1. Sr5As3F in I4/mcm, F migration by the interstitial mechanism, charge: -1, path: the easiest: ML-HSE06 on a learned potential's paths Em 0.6 eV
2. tin iodide SnI2 in Pnma, orthorhombic, Sn vacancy migration, ion charge: 2, path: the easiest: ML-r²SCAN+rVV10 on a learned potential's paths Em 1.0 eV